At the ML-r²SCAN+rVV10 level, HoIn2SbSeS6 [No. 2] shows an isochoric specific heat at 298 K of 0.32 J/(g K). According to ML-r2SCAN, Cs2Cu2GeS4 [P2/c] has an isochoric specific heat at 298 K of 0.35 J/(g K). According to ML-r²SCAN+rVV10, Ga7H6N2S [P21/m] has an isochoric specific heat at 298 K of 0.47 J/(g K). At the ML-r²SCAN+rVV10 level, Sc2Si2AgAsSe9 [No. 2] shows an isochoric specific heat at 298 K of 0.33 J/(g K). According to ML-r2SCAN, ZnGaAlSiAs4 [No. 82] has an isochoric specific heat at 298 K of 0.37 J/(g K). At the ML-r2SCAN level, Al6C3P2 [No. 166] shows an isochoric specific heat at 298 K of 0.77 J/(g K). According to ML-r2SCAN, RbBe2(InO3)Cl2 [No. 167] has an isochoric specific heat at 298 K of 0.50 J/(g K). At the ML-r2SCAN level, Y5Al3Se12 [No. 230] shows an isochoric specific heat at 298 K of 0.32 J/(g K).